Estimates, from a fitted model

# ML-estimated lattice constant c [nm]; ML-estimated Debye temperature [kelvin]; ML-estimated total thermal conductivity [W/(cm K)]; ML-estimated highest optical phonon frequency [cm^-1]
P4/mmm Mn2HTaCu2O8 0.837 411 0.024 1393
P6_3/m Au5Zn6Sr3O16F 0.771 295 0.017 693
I-42d Si26Pt15 0.799 340 0.24 419
R-3m Bi2Te1.42S1.58 3.211 178 0.009 212
P-62m OsSc6Sb2 0.3856 300 0.029 268
I4/mmm Ni8Ta 0.4551 411 0.45 279
P-62m ZnCaGe 0.611 341 0.029 239
P3m1 W3DyKO8 0.882 403 0.044 833
P4/mbm Sc2CrSi2Rh5 0.3898 393 0.050 384
I-42d Ni2RuTi2Sb 0.825 339 0.047 291
R3m CsSn0.39Co0.61Br3 1.228 132 0.0042 209
I4/mcm Sn2MnTl2S6 0.988 178 0.0068 356
P-3m1 VAl14Mg5HO28 1.040 814 0.077 1012
I4/mcm Ge2Pd 0.619 256 0.24 224
P6_3 CoInCe3S7 0.599 261 0.012 373
P4/mmm LaSi2Mo2C 0.540 429 0.16 586